Surrogate-model predictions

| crystal | symmetry | case | functional | remark | result |
|---|---|---|---|---|---|
| periclase (MgO) | - | C atom at an interstitial site beside Zr at a Mg site | ML-HSE06 | shallow levels aren't counted | +4/+3 level relative to the VBM 1.41 eV |
| alpha-quartz SiO2 | P3221 | Li on the Si sublattice in the first coordination shell of a vacancy on the O sublattice | ML-predicted HSE06 | shallow levels aren't counted | -1/-2 level relative to the VBM 5.35 eV |
| zinc-blende InP | F-43m | one Na atom in place of a host In atom in the first coordination shell of P on the In sublattice | ML-predicted HSE06 | shallow levels aren't counted | transition level for +1/0 relative to the VBM 0.05 eV |
| wurtzite AlN | - | complex of As at a N site and substitutional C on the N sublattice | ML-HSE06 | shallow levels aren't counted | (0/-1) level measured from the valence band maximum 2.32 eV |
| monoclinic HfO2 | P21/c | substitutional C on the Hf site directly beside the Li interstitial | ML-HSE06 | shallow levels aren't counted | +3/+2 charge-state transition energy above the VBM 0.17 eV |
| rutile SnO2 | - | missing Sn atom beside a Mg atom occupying a Sn site | estimated HSE06 | shallow levels aren't counted | 0/-1 ionization level above the VBM 1.48 eV |
| bulk 2H-WSe2 | - | substitutional Lu on the W site next to Cl at an interstitial site | ML-estimated HSE06 | shallow levels aren't counted | transition level above valence band (+1/0) 0.06 eV |
| silicon | - | Ge_Si-V_Si complex | estimated HSE06 | shallow levels aren't counted | (0/-1) level measured from the valence band maximum 0.71 eV |
| diamond (C) | - | first-neighbour pair formed by substitutional B on the C site and Pt occupying one C site | ML-estimated HSE06 | shallow levels aren't counted | +1/0 level, VBM-referenced 1.53 eV |
| β-Ga2O3 | - | C_O substitutional defect and the Ge_Ga substitutional defect on neighbouring sites | ML-predicted HSE06 | shallow levels aren't counted | thermodynamic charge transition level (0/-1) from the valence band 3.26 eV |
| α-Al2O3 | - | Mn_Al substitutional defect as a nearest neighbour of substitutional I on the O site | ML-estimated HSE06 | shallow levels aren't counted | ε(+4/+3) − E_V 0.03 eV |
| zinc-blende AlAs | - | F on As's site next to interstitial O | estimated HSE06 | shallow levels aren't counted | +2/0 level, VBM-referenced 0.89 eV |
| zinc-blende ZnS | - | Mg at a site normally held by Zn as a nearest neighbour of the S_i defect | estimated HSE06 | shallow levels aren't counted | +2/+1 ionization level above the VBM 0.26 eV |
| InGaZnO4 | P2/m | nearest-neighbour configuration of the Li_Zn substitutional defect and the Na interstitial, an ordered alloy | surrogate HSE06 | shallow levels aren't counted | +1/0 thermodynamic level (from VBM) 0.21 eV |
| sinoite (disilicon dinitride oxide) | - | Al-on-Si substitution complexed with vanadium at an interstitial site | ML-HSE06 | shallow levels aren't counted | transition level above valence band (+2/+1) 1.25 eV |
| β-Si3N4 | - | complex of lanthanum in place of one silicon atom and a sodium atom occupying a silicon site | ML-predicted HSE06 | shallow levels aren't counted | 0/-1 level relative to the VBM 1.12 eV |